Compound; Functional; Remark; Result
amorphous Ni40Cu29Al19P12; ML-r²SCAN; a learned potential made the glass; formation energy -0.29 eV/atom
MoTe2(0001) (P6_3/mmc) contacted by WN(10-12) (P-6m2); ML-r2SCAN+rVV10 with HSE06 band edges; this method failed a lab check; electron barrier 0.39 eV